ML estimates for possibly hypothetical materials.

1. BaCe2ZnN4 [Cmcm], (010) surface: ML-GGA-PBEsol ionisation energy 2.38 eV
2. hexagonal Sc2Mg3Si3 [#193], (0001) face: ML-r²SCAN γ_surf 1.05 J/m^2
3. HfNb2O7 [Pa-3], (100) surface: ML-r²SCAN ionisation energy 8.56 eV
4. Ir(111)/HfSe2 monolayer: ML-r²SCAN+rVV10 with HSE06 band edges (remark: this method failed a lab check) n-type barrier height 0.43 eV
5. cubic GeN2 [#205], substitutional Fe on the Ge site (FeGe): an ML model of the study of a defect (r²SCAN, against HSE06's band edges) (remark: further charges may be stable) ΔHf of the defect at EF = E_VBM + Eg/2 in its most favorable growth limit -0.03 eV
6. Li(110)/wolframite-type InTaO4(010): ML-r²SCAN+rVV10 with HSE06 band edges n-type barrier height 1.02 eV
7. triclinic KNaAcBeI7 [#2]: ML-r²SCAN+rVV10 effective mass (holes) 2.79 mₑ
8. monoclinic Zr3CdWSe3S8 [#12]: ML-r²SCAN+rVV10 effective mass (holes) 1.10 mₑ